Values estimated by a neural network for materials that may not exist (not simulated directly).

ML-r2SCAN+rVV10 run on 1L PtS2 on a VTe2 electrode finished: unrelaxed work of separation = 0.29 J/m²
ML-r2SCAN run on Sr8GaSi3Ge12Ir8 (P2/m) finished: shear modulus = 40.7 GPa
ML-r2SCAN+rVV10 run on Ta2O5-TiO2-Ga2O3 glass (37.8 mol% Ta2O5 and 19.7 mol% Ga2O3, balance TiO2) (remark: a learned potential made the glass) finished: formation energy = -2.88 eV/atom
ML-r2SCAN run on Nb3Sb (Pm-3n), Nb–Sb antisite pair, charge: 0 finished: energy to exchange two nearby atoms = 2.69 eV